Estimated by a model fitted to DFT

NbGe2(0001) deposited on Fe(110) by surrogate r2SCAN+rVV10 → work of separation W_sep 3.99 J/m²
interface between Ag(001) and calcium hexaboride-type LaB6(111) by surrogate r2SCAN+rVV10 (remark: this method has passed no lab check, and failed one on pairs that react) → work of separation W_sep 1.37 J/m²
Fm-3m Pd(110) on Fd-3m ZrMo2(110) by surrogate r2SCAN+rVV10 → work of separation W_sep 5.44 J/m²
Co2FeAl(100) deposited on In4Se3(010) by surrogate r2SCAN+rVV10 (remark: this method failed a lab check: work of separation) → work of separation W_sep 1.49 J/m²
I4/mmm In(001) on Pnma SrRuO3(010) by surrogate r2SCAN+rVV10 → work of separation W_sep 1.68 J/m²
P6/mmm YSi2(10-11) on I41/amd TaBO4(110) by surrogate r2SCAN+rVV10 (remark: this method failed a lab check: work of separation) → work of separation W_sep 0.84 J/m²
I4/mmm TiAl3(001) on P6/mmm ZrB2(11-20) by surrogate r2SCAN+rVV10 → work of separation W_sep 3.92 J/m²
HfW2(100) deposited on NiS(11-20) by surrogate r2SCAN+rVV10 → work of separation W_sep 4.16 J/m²
Fd-3m ZnCr2O4(100) on Pm-3m BaSnO3(100) by surrogate r2SCAN+rVV10 → work of separation W_sep 2 J/m²
MgWO4(010) deposited on SrNiF6(10-10) by surrogate r2SCAN+rVV10 → work of separation W_sep 0.54 J/m²
Cu2CdGeTe4(001) deposited on CaTe(100) by surrogate r2SCAN+rVV10 → work of separation W_sep 0.62 J/m²
interface between W(110) and C40-type VSi2(0001) by surrogate r2SCAN+rVV10 (remark: this method has passed no lab check, and failed one on pairs that react) → work of separation W_sep 5.36 J/m²